A fitted model's guesses for real and hypothetical materials

ML-r2SCAN+rVV10 run on P21/m HfSe3(10-1) on P63/mmc WSe2(0001) (remark: this method failed a lab check) finished: interface separation energy = 0.27 J/m2
ML-r2SCAN+rVV10 run on C6H4O2NI [P-1] finished: predicted Eg = 2.23 eV
ML-r2SCAN meta-GGA run on Ir4Si3 [R-3m], (0001) slab finished: electron work function = 5.15 eV
ML-r2SCAN meta-GGA run on chromous fluoride [Pbcn], (001) slab finished: surface formation energy = 0.39 J/m2
ML-r2SCAN meta-GGA run on DyIn24Ga3Ni19Sn [P2/m] finished: shear modulus μ = 48.1 GPa
ML-HSE06 hybrid DFT run on Pb3WN4 [I-43m], N_i defect (remark: further charges may be stable) finished: (0/−) level relative to the valence band maximum = 0.88 eV
ML-HSE06 hybrid DFT run on GaPO4·H2O [C2/c] finished: predicted Eg = 6.49 eV
ML-r2SCAN+rVV10 with HSE06 band edges run on HfSe2 monolayer on a NiSi2(110) electrode (remark: this method failed a lab check) finished: electron injection barrier = 0.30 eV
ML-r2SCAN meta-GGA run on largely disordered AuRu on amorphous Al2O3 (remark: a learned potential made the glass) finished: ideal work of separation with unrelaxed surfaces = 0.92 J/m2
ML-r2SCAN+rVV10 run on Al3S2 [Cmcm], (110) surface finished: electron work function = 4.19 eV
ML-r2SCAN meta-GGA run on BAs(110) covered by NiSi2 finished: γ_int = 1.22 J/m2
ML-r2SCAN meta-GGA run on Sc2Te2S [P3m1] finished: total (electronic + ionic) dielectric constant = 21.6
ML-r2SCAN+rVV10 with HSE06 band edges run on BaBiO3(10-1) covered by rock-salt NbN(100) (remark: this method failed a lab check) finished: electron injection barrier = -0.17 eV
ML-r2SCAN with HSE06 band edges run on ScGaO3 [R-3c], Hf_Sc defect, growth conditions giving the lowest defect formation energy (remark: further charges may be stable) finished: formation energy for EF in the middle of the band gap = -0.49 eV
ML-r2SCAN+rVV10 with HSE06 band edges run on BaH2(100) covered by Ni2Si(001) (remark: this method failed a lab check) finished: electron injection barrier = 1.52 eV
ML-r2SCAN+rVV10 run on SrPd2Bi2 [P-6], (10-11) slab finished: electron work function = 3.61 eV